Surrogate-model predictions

Task: estimate the ML-predicted HSE06 result for a nearest-neighbor pair of lithium on the hafnium site and indium on the hafnium site in monoclinic HfO2 (remark: shallow levels aren't counted).
Answer: thermodynamic -2/-4 level above the valence band 2.13 eV

Q: What does estimated HSE06 give for a single F atom replacing As and Y on the Ga sublattice on neighbouring sites in zinc-blende GaAs?
A: The binding energy (positive if they attract) (Fermi level at the valence band's top) is 0.91 eV.

Q: What does ML-estimated r2SCAN give for interstitial Co atoms with charge +1 in ZnO (P63mc) (wurtzite)?
A: The migration barrier is 0.77 eV.

Task: estimate the ML-estimated HSE06 result for a pair made of substitutional niobium on the gallium site and a vanadium interstitial defect in Ga1 In1 O4 Zn1 (No. 10) (modeled as an ordered alloy).
Answer: pairing energy for neutral pair from neutral constituents (positive means attraction) 0.54 eV

Task: estimate the ML-r2SCAN result for vacancy-mediated Re_Si (V_Si partner) with charge -2 in SiC (4H).
Answer: long-range migration barrier 3.44 eV

Q: What does estimated HSE06 give for a complex of B in place of one C atom and interstitial Cu in diamond?
A: The binding energy in the neutral charge state is 5.08 eV.

Task: estimate the ML-HSE06 result for Na on the Ga sublattice directly beside the Ca_Ga substitutional defect in β-Ga2O3 (C2/m) (remark: shallow levels aren't counted).
Answer: 0/-1 thermodynamic level (from VBM) 1.2 eV

Q: What does ML-estimated r2SCAN give for the 0 state of the interstitial P atom in CdTe (F-43m) (zinc-blende)?
A: The diffusion barrier is 0.62 eV.

Task: estimate the ML-estimated r2SCAN result for Na_Ni + V_Ni complex in NiSi (orthorhombic).
Answer: migration barrier 2.61 eV

Task: estimate the estimated HSE06 result for an Al atom occupying a Zr site paired with B in place of one Zr atom in HfZrO4 (Pc) (an ordered alloy) (remark: shallow levels aren't counted).
Answer: transition level above valence band (+1/0) 0.77 eV

Q: What does ML-HSE06 give for the F vacancy in the first coordination shell of a single Zn atom replacing Ca in fluorite CaF2 (remark: shallow levels aren't counted)?
A: The ε(+2/+1) referenced to the valence band edge is 0.78 eV.

Q: What does ML-predicted HSE06 give for the 1NN complex of Re occupying one Al site with N on the O sublattice in θ-Al2O3 (remark: shallow levels aren't counted)?
A: The 0/-1 charge-state transition energy above the VBM is 4.95 eV.